Predictions of a model fitted to DFT (not calculations):

With ML-r2SCAN + SOC, we obtain for GaSSbZn [R3m, no. 160] a r2SCAN E_g w/ SOC of 0.34 eV.

Calculations on BC₁₄ClN₂Na₁₂O₂ [C2/m, no. 12] with ML-r2SCAN + SOC yield a r2SCAN E_g w/ SOC of 2.25 eV.

With ML-r2SCAN + SOC, we obtain for CaF₃Na [Pm3̄m, no. 221] a r2SCAN E_g w/ SOC of 6.93 eV.

Calculations on BaS₅SrY₂ [Pbam, no. 55] with ML-r2SCAN + SOC yield a r2SCAN E_g w/ SOC of 1.99 eV.

Calculations on Cl₂H₂Sr [C2/m, no. 12] with ML-r2SCAN + SOC yield a r2SCAN E_g w/ SOC of 6.44 eV.

Calculations on KO₇P₂Y [P1̄, no. 2] with ML-r2SCAN + SOC yield a r2SCAN E_g w/ SOC of 6.05 eV.

With ML-r2SCAN + SOC, we obtain for CdCsSe₃Tm [P6̄m2, no. 187] (remark: 4f levels left out) a r2SCAN E_g w/ SOC of 2.26 eV.

Calculations on Na₂O [Pn3̄m, no. 224] with ML-r2SCAN + SOC yield a r2SCAN E_g w/ SOC of 2.25 eV.

With ML-r2SCAN + SOC, we obtain for B13H14AgClN2O4S2 [P-1] a r2SCAN E_g w/ SOC of 2.88 eV.

Calculations on Fr2TiP2 [Ibam] with ML-r2SCAN + SOC yield a r2SCAN E_g w/ SOC of 0.60 eV.

Calculations on PdSn2S6 [P-1] with ML-r2SCAN + SOC yield a r2SCAN E_g w/ SOC of 0.98 eV.

Calculations on InRb₂Se₄Y [P2/m, no. 10] with ML-r2SCAN + SOC yield a r2SCAN E_g w/ SOC of 1.29 eV.

With ML-r2SCAN + SOC, we obtain for AsBa₂Li₂P [P6̄m2, no. 187] a r2SCAN E_g w/ SOC of 1.16 eV.

With ML-r2SCAN + SOC, we obtain for Ba₃InP₁₀Sb₇Sn₇Zn₇ [Cm, no. 8] a r2SCAN E_g w/ SOC of 0.31 eV.

Calculations on Rb₄S₅U [I4, no. 79] with ML-r2SCAN + SOC yield a r2SCAN E_g w/ SOC of 0.94 eV.

Calculations on Ag₅AlF₈ [C2/m, no. 12] with ML-r2SCAN + SOC yield a r2SCAN E_g w/ SOC of 1.09 eV.

With ML-r2SCAN + SOC, we obtain for PdSSe [C2/m, no. 12] a r2SCAN E_g w/ SOC of 0.22 eV.

Calculations on FeH₇O₄Si₉ [P1̄, no. 2] with ML-r2SCAN + SOC yield a r2SCAN E_g w/ SOC of 1.57 eV.

With ML-r2SCAN + SOC, we obtain for BeS₄Sb₂ [C2/m, no. 12] a r2SCAN E_g w/ SOC of 1.49 eV.

With ML-r2SCAN + SOC, we obtain for AlPSe4 [P21/c] a r2SCAN E_g w/ SOC of 1.83 eV.

With ML-r2SCAN + SOC, we obtain for RbLiWO4 [Cc] a r2SCAN E_g w/ SOC of 5.66 eV.

Calculations on ScSI [Pmmn] with ML-r2SCAN + SOC yield a r2SCAN E_g w/ SOC of 1.85 eV.

Calculations on SrBr2 [R-3m] with ML-r2SCAN + SOC yield a r2SCAN E_g w/ SOC of 4.91 eV.

Calculations on Bi₃CeRb₃S₈ [R3̄m, no. 166] with ML-r2SCAN + SOC yield a r2SCAN E_g w/ SOC of 0.97 eV.

Calculations on SrCdO2 [Pna21] with ML-r2SCAN + SOC yield a r2SCAN E_g w/ SOC of 1.76 eV.

Calculations on ordered InBr₀.₂Cl₀.₈ [I4/m, no. 87] with ML-r2SCAN + SOC yield a r2SCAN E_g w/ SOC of 1.36 eV.

Calculations on AlCl₂CsF₄Pb [P4̄m2, no. 115] with ML-r2SCAN + SOC yield a r2SCAN E_g w/ SOC of 3.81 eV.

With ML-r2SCAN + SOC, we obtain for F₂H₅N [Pmna, no. 53] a r2SCAN E_g w/ SOC of 8.02 eV.

With ML-r2SCAN + SOC, we obtain for Cl₁₂Cs₅In₁₀Rb₅Te₈ [P2/m, no. 10] a r2SCAN E_g w/ SOC of 1.59 eV.

With ML-r2SCAN + SOC, we obtain for CsKGa2Br8 [R-3] a r2SCAN E_g w/ SOC of 4.14 eV.

Calculations on BrGaP [P321, no. 150] with ML-r2SCAN + SOC yield a r2SCAN E_g w/ SOC of 1.66 eV.

Calculations on Br₈Ca₄Cd₃Hg [P2₁, no. 4] with ML-r2SCAN + SOC yield a r2SCAN E_g w/ SOC of 1.83 eV.